Surrogate-model predictions

surrogate HSE06 hybrid DFT predicts that a lanthanum-for-zirconium substitution neighboring a sulfur-for-oxygen substitution in HZO (Pc) (chemically ordered alloy) (remark: shallow levels aren't counted) has a (3+/+) charge transition level below the CBM of 3.88 eV.

ML-HSE06 hybrid DFT gives an arsenic-for-silicon substitution neighboring a sodium interstitial in alpha-quartz silicon dioxide (P3$_{2}$21) (remark: shallow levels aren't counted) a (0/2−) charge transition level below the CBM of 0.59 eV.

surrogate HSE06 hybrid DFT gives a lanthanum-for-gallium substitution neighboring a zinc-for-gallium substitution in CuAu-type As$_{2}$GaIn (chemically ordered alloy) (remark: shallow levels aren't counted) a (0/−) charge transition level below the CBM of 0.54 eV.

ML-HSE06 hybrid DFT gives a nitrogen-for-oxygen substitution neighboring a silicon-for-tin substitution in romarchite (stannous oxide) (remark: shallow levels aren't counted) a donor ionization energy (+/0) of 0.41 eV.